Estimated by a model fitted to DFT

ML-predicted r²SCAN+rVV10 gives the 4H SiC(0001)B/rhombohedral MgPSe3(0001) interface an interface separation energy of 0.6 J/m2. ML-predicted r²SCAN+rVV10 gives Pnnm RuAs2(101) on Fm-3m GeTe(100) an interface separation energy of 1.7 J/m2. ML-predicted r²SCAN+rVV10 gives the orthorhombic ZrSi2(021)/tetragonal TaO2(110) interface an interface separation energy of 1.5 J/m2. ML-predicted r²SCAN+rVV10 predicts that the cubic Pd3Sn(111)/hexagonal Pm(0001) interface has an interface separation energy of 3.1 J/m2. ML-predicted r²SCAN+rVV10 gives the orthorhombic Y4C5(010)/hexagonal HfB2(0001) interface an interface separation energy of 4.4 J/m2. ML-predicted r²SCAN+rVV10 gives Pm-3m ScPt3(111) on R-3m Y2C(0001) an interface separation energy of 3.7 J/m2. ML-predicted r²SCAN+rVV10 gives the cubic Ta(111)/trigonal CaZn2P2(0001) interface (remark: this method failed a lab check: work of separation) an interface separation energy of 3.1 J/m2. ML-predicted r²SCAN+rVV10 predicts that the cubic HfW2(111)/rhombohedral B6O(0001) interface (remark: this method failed a lab check: work of separation) has an interface separation energy of 5.6 J/m2. ML-predicted r²SCAN+rVV10 predicts that the hexagonal ZnO(10-10)/orthorhombic GdGaO3(110) interface has an interface separation energy of 1.9 J/m2. ML-predicted r²SCAN+rVV10 gives the orthorhombic CaSnO3(010)/tetragonal BiOCl(001) interface an interface separation energy of 0.6 J/m2. ML-predicted r²SCAN+rVV10 gives P63mc AlN(11-20) on R-3c RhF3(01-12) an interface separation energy of 2.6 J/m2. ML-predicted r²SCAN+rVV10 gives the cubic FeNi3(100)/tetragonal Zr3GeO8(001) interface (remark: this method failed a lab check: work of separation) an interface separation energy of 2.3 J/m2. ML-predicted r²SCAN+rVV10 gives the hexagonal CuS(0001)/hexagonal TaSi2(10-10) interface an interface separation energy of 2.6 J/m2. ML-predicted r²SCAN+rVV10 gives the tetragonal Hf3Te2(001)/cubic HfO2(111) interface (remark: this method failed a lab check: work of separation) an interface separation energy of 0.4 J/m2. ML-predicted r²SCAN+rVV10 predicts that the hexagonal NbSe2(0001)/cubic K3OI(110) interface (remark: this method failed a lab check: work of separation) has an interface separation energy of 0.4 J/m2. ML-predicted r²SCAN+rVV10 predicts that the hexagonal Co(10-11)/cubic GeTe(100) interface (remark: this method failed a lab check: work of separation) has an interface separation energy of 2.2 J/m2. ML-predicted r²SCAN+rVV10 predicts that the tetragonal TiSb2(101)/cubic GaAs(110) interface (remark: this method failed a lab check: work of separation) has an interface separation energy of 0.9 J/m2. ML-predicted r²SCAN+rVV10 gives the hexagonal GaN(10-10)/orthorhombic RuAs2(010) interface an interface separation energy of 1.8 J/m2. ML-predicted r²SCAN+rVV10 predicts that the orthorhombic CuSe2(010)/cubic NaBr(110) interface (remark: this method failed a lab check: work of separation) has an interface separation energy of 0.2 J/m2. ML-predicted r²SCAN+rVV10 predicts that Fm-3m LaSb(100) on Cmc21 K2S3(010) (remark: this method failed a lab check: work of separation) has an interface separation energy of 0.5 J/m2. ML-predicted r²SCAN+rVV10 predicts that the cubic PdAs2(110)/cubic SrZrO3(110) interface (remark: this method failed a lab check: work of separation) has an interface separation energy of 1.2 J/m2. ML-predicted r²SCAN+rVV10 predicts that a film of Pt(001) on fluorite-structured CoSi2(110) (remark: this method has passed no lab check, and failed one on pairs that react) has a work of interfacial separation per unit area of 4.7 J/m2. ML-predicted r²SCAN+rVV10 gives the orthorhombic CaZrO3(100)/tetragonal BaTiO3(110) interface an interface separation energy of 2.7 J/m2. ML-predicted r²SCAN+rVV10 gives the tetragonal Mo2N(100)/orthorhombic YGe(001) interface an interface separation energy of 2.2 J/m2. ML-predicted r²SCAN+rVV10 gives the tetragonal HfO2(101)/trigonal La2O2Se(0001) interface an interface separation energy of 1.6 J/m2. ML-predicted r²SCAN+rVV10 predicts that the orthorhombic Cr3C2(001)/cubic ThGe(100) interface has an interface separation energy of 3.2 J/m2. ML-predicted r²SCAN+rVV10 predicts that the cubic Ir(110)/cubic TmNiSb(110) interface (remark: this method failed a lab check: work of separation) has an interface separation energy of 3.7 J/m2. ML-predicted r²SCAN+rVV10 gives a film of TiAl(101) on rutile-structured RuO2(110) (remark: this method has passed no lab check, and failed one on pairs that react) a work of interfacial separation per unit area of 4.6 J/m2. ML-predicted r²SCAN+rVV10 gives the tetragonal NbRu(101)/tetragonal CuBSe2(101) interface (remark: this method failed a lab check: work of separation) an interface separation energy of 2.6 J/m2. ML-predicted r²SCAN+rVV10 gives the cubic Mo3Ga(110)/TaN(10-10) (P-6m2) interface an interface separation energy of 3.3 J/m2. ML-predicted r²SCAN+rVV10 predicts that the cubic BaNbO3(111)/rhombohedral NaBiO3(0001) interface (remark: this method failed a lab check: work of separation) has an interface separation energy of 6.9 J/m2. ML-predicted r²SCAN+rVV10 gives the hexagonal Tc(10-11)/tetragonal CoPt(101) interface an interface separation energy of 4.8 J/m2.